Si0.56B0.31Ti0.13O1.85 glass | ML-r2SCAN+rVV10 (remark: a learned potential made the glass) | density: 2.24 g/cm³
C17H12FNO in P-1 | ML-r2SCAN+rVV10 | formation energy: -0.09 eV per atom
Ba3ScRhLa4 in I2_12_12_1 | ML-r2SCAN | formation energy: -0.11 eV per atom
H12C16SN5 in P3 | ML-r2SCAN | electronic permittivity: 3.19
NbSn/a-SiO2 | ML-r2SCAN (remark: a learned potential made the glass; this method failed a lab check) | effective work function: 4.45 eV
face-centered cubic Pb(110)/cubic BaSnO3(110) Schottky contact | ML-r2SCAN+rVV10 with HSE06 band edges (remark: this method failed a lab check) | electron barrier: -0.39 eV
TlCoF3 in Pm-3m | ML-r2SCAN+U and HSE06 | static dielectric constant: 15.0
Rh(111)–corundum-type In2O3(11−20) interface | ML-r2SCAN+rVV10 (remark: this method failed a lab check) | work of separation: 1.91 J/m²
CdTi6H6O6N2·5H2O in C2/c | ML-r2SCAN+rVV10 | estimated band gap: 0.67 eV
SrMn4S6 in Cm | ML-r2SCAN, quasi-harmonic to first order | mean linear thermal expansion at 300 K by r2SCAN: 14.3 10⁻⁶/K
YAuSi in P-62m | ML-r2SCAN | formation energy: -0.85 eV per atom
C8H6CaO5 in P3_221 | ML-r2SCAN+rVV10 | estimated band gap: 3.90 eV
Li4Al3NbO8 in P3m1 | ML-r2SCAN (remark: without LO-TO splitting) | highest zone-center phonon: 791 cm⁻¹
In0.375Al0.625As0.1875P0.8125/In0.5625Al0.4375As0.3125P0.6875 heterostructure grown on GaAs(110) | ML-HSE06 + spin-orbit coupling (remark: this method failed a lab check) | hole barrier from the first layer into the second: -0.26 eV
cubic NdSe(100)/β-Co(100) stack | ML-r2SCAN+rVV10 (remark: this method failed a lab check) | work of separation: 1.90 J/m²
amorphous Mg11Sb73Se16 | ML-r2SCAN with HSE06's shift (remark: a learned potential made the glass; this method failed a lab check) | estimated Tauc gap: 0.42 eV
Sc2TiPd3 in Immm, (114) surface | ML-r2SCAN | surface energy: 1.49 J/m²
(310)-oriented RbBiO2 surface in Pbcn | ML-RPBE | adsorption energy of C by RPBE: 4.64 eV
1L MoS2/VS2 interface | ML-r2SCAN+rVV10 with HSE06 band edges (remark: this method failed a lab check) | electron barrier: 1.34 eV
(104)-oriented CuTlAs surface in P4/nmm | ML-r2SCAN+rVV10 | surface energy: 0.44 J/m²
cadmium sulfate in F-43m, neutral O vacancy defect (Vac_O), O-rich conditions | ML-r2SCAN | formation energy: 2.57 eV
LiSr2ReN4 in P2_1/m | ML-HSE06 | electronic permittivity: 4.72
Ag2CdZn3In2S8 in P4mm | ML-r2SCAN+rVV10 | formation energy: -0.68 eV per atom
Si0.42Y0.23Al0.19B0.16O1.71 glass | ML-r2SCAN with HSE06's shift (remark: a learned potential made the glass; this method failed a lab check) | estimated Tauc gap: 6.56 eV